Approximate values from a learned model for possibly hypothetical materials (not calculations).

Calculations on HfNi6Zn (space group P4/mmm) with ML-DFT (r2SCAN) yield a hyperbolic bandwidth of 0.000 eV.